Compound  Symmetry  System  Functional  Remark  Donor level (0/+) above Ev [eV]
Tb₃OAsTe₂  C2/m  vacancy on the Te sublattice (V_Te)  ML-r2SCAN with HSE06 band edges  further charges may be stable; 4f levels left out  1.20
C8H6AgN3O2  P21/c  K on Ag's site  ML-DD-RSH-CAM  further charges may be stable  0.86